Predictions of a model fitted to DFT for known or invented materials:

With ML-r²SCAN+rVV10 with HSE06 band edges, we obtain for Fm-3m ScSe(100)/P2/c ScTaO4(110), lattice match 2 (remark: this method failed a lab check) a Φ_Bn of 0.80 eV. With ML-DFT-r2SCAN, we obtain for monoclinic GeO4Rb4 in #14 an incompressibility of 33.3 GPa. Calculations on triclinic AsCa2GeInLi2O9 in #2 with ML-DFT-r2SCAN yield a low-frequency dielectric constant of 11.9. Calculations on ZnGa2SnN4 in Pna21 with ML-DD-r²SCANH with spin-orbit coupling yield a predicted band gap E_g of 2.33 eV. With ML-r²SCAN, quasi-harmonic to first order, we obtain for Sr4Zr5Cu6Ni5 in P21212 a mean linear thermal expansion coefficient at 300 K from r2SCAN of 12.3 ×10⁻⁶ K⁻¹. With ML-r²SCAN with HSE06 band edges, we obtain for a Mo2C contact on Si(001) (remark: this method failed a lab check) a Φ_Bn of 0.48 eV. Calculations on LuV4O10 in C2/m with ML-DFT-r2SCAN yield a shear modulus of 55 GPa. Calculations on Fm-3m YH2(111) on top of I-42d CuGaSe2(110) with ML-r²SCAN+rVV10 (remark: this method failed a lab check) yield a work per unit area to separate the interface into two free surfaces of 1.31 J m-2. Calculations on the Al0.5Si0.5O1.07N0.46/GaN interface with ML-r²SCAN with hybrid band edges (remark: a learned potential made the glass; this method failed a lab check) yield an electron injection barrier of 2.92 eV. With ML-r²SCAN+rVV10, we obtain for amorphous 68Y2O3–32Ta2O5 (mol%) (remark: a learned potential made the glass) a Young's modulus of 111 GPa. With ML-r²SCAN with hybrid band edges, we obtain for the Si0.8La0.2O1.16N0.5/4H-SiC interface (remark: a learned potential made the glass; this method failed a lab check) an electron injection barrier of 2.10 eV. Calculations on a TiOs contact on Si(111) with ML-r²SCAN with HSE06 band edges (remark: this method failed a lab check) yield a Φ_Bn of 0.35 eV.